{"compound": "HfCoSn(120)", "space_group": "Pmm2, orthorhombic", "method": "ML-DFT-r2SCAN", "work function [eV]": 4.19}
{"compound": "Na3YSc2Se6", "space_group": "C2/m, monoclinic", "method": "ML-r2SCAN+rVV10", "energy of formation [eV per atom]": -1.90}
{"compound": "Rb2CdO2", "space_group": "I4/mmm", "system": "(100) surface", "method": "ML-r2SCAN+rVV10", "ionization potential [eV]": 3.23}
{"compound": "GaAl2As3O12", "space_group": "I-4", "method": "ML-DFT-HSE06", "predicted band gap [eV]": 5.93}
{"compound": "Fd-3m Si(100) on Fm-3m Mg2Ge(111)", "method": "ML-r2SCAN+rVV10", "remark": "this method failed a lab check", "work of separation [J/m²]": 1.32}
{"compound": "Mg3N2", "space_group": "Ia-3", "system": "N vacancy", "method": "ML-DD-RSH-CAM", "remark": "further charges may be stable", "transition level above valence band (+1/0) [eV]": 3.29}
{"compound": "La0.5Y0.5Al0.5Sc0.5O3/CaSn0.25Ti0.75O3, (001) orientation, at the in-plane lattice constant of Sr0.5Pb0.5Sn0.75Ti0.25O3", "method": "an ML model of a dielectric-dependent hybrid with spin–orbit coupling", "remark": "this method failed a lab check", "electron barrier from the first layer into the second [eV]": -2.56}
{"compound": "non-crystalline silicon lanthanum yttrium oxynitride (Si0.61La0.24Y0.15O0.979N0.551)", "method": "an ML model of a learned potential", "density [g/cm³]": 4.20}